Estimates for ideal, clean interfaces

cubic CoSi2(110) on orthorhombic KAuO2(011) was studied in ML-predicted r2SCAN+rVV10 (remark: this method failed a lab check: work of separation), where its work of separation equals 1.9 J m⁻².

Within ML-predicted r2SCAN+rVV10, orthorhombic YSi(010) on cubic GaP(110) (remark: this method failed a lab check: work of separation) is found to have a work of separation of 1.5 J m⁻².

cubic SrHg(110) on hexagonal Pt2B(0001) was studied in ML-predicted r2SCAN+rVV10, where its work of separation equals 2.8 J m⁻².

cubic RuAl(100) on monoclinic NdS2(010) was studied in ML-predicted r2SCAN+rVV10 (remark: this method failed a lab check: work of separation), where its work of separation equals 2.9 J m⁻².

Pnnm CuSe2(010) on Pnma TiSi(110) was studied in ML-predicted r2SCAN+rVV10, where its work of separation equals 2.1 J m⁻².

Within ML-predicted r2SCAN+rVV10, cubic TaC(100) on tetragonal V5Si3(100) is found to have a work of separation of 3.3 J m⁻².

Within ML-predicted r2SCAN+rVV10, R-3c Ni3C(10-14) on Pm-3m Sc3InN(100) is found to have a work of separation of 3.8 J m⁻².

I41md NbAs(101) on C2/m CuAl(11-2) was studied in ML-predicted r2SCAN+rVV10, where its work of separation equals 2.6 J m⁻².